Surrogate-model predictions

{"formula": "α-quartz SiO2", "case": "Cr atom at an interstitial site beside C replacing an O atom", "xc": "estimated HSE06", "remark": "shallow levels aren't counted", "thermodynamic +1/0 level above the valence band [eV]": 3.92}
{"formula": "monoclinic ZrO2", "case": "W on Zr's site next to interstitial F", "xc": "ML-predicted HSE06", "remark": "shallow levels aren't counted", "transition level above valence band (-1/-2) [eV]": 4.93}
{"formula": "bixbyite Y2O3", "case": "Se at a site normally held by O in the first coordination shell of substitutional P on the Y site", "xc": "surrogate HSE06", "remark": "shallow levels aren't counted", "-2/-3 ionization level above the VBM [eV]": 5.43}
{"formula": "4H-silicon carbide", "case": "complex formed by interstitial carbon and vanadium in an interstitial position", "xc": "ML-predicted HSE06", "remark": "shallow levels aren't counted", "E(-/0) - E_VBM [eV]": 2.68}
{"formula": "β-Ga2O3", "sg": "C2/m", "case": "Li interstitial adjacent to Ga at an interstitial site", "xc": "ML-estimated HSE06", "remark": "shallow levels aren't counted", "thermodynamic +4/+2 level above the valence band [eV]": 3.21}
{"formula": "gallium(III) nitride", "case": "defect pair of the Na interstitial and the vanadium interstitial", "xc": "estimated HSE06", "remark": "shallow levels aren't counted", "(4+/3+) thermodynamic transition level above the valence band edge [eV]": 0.84}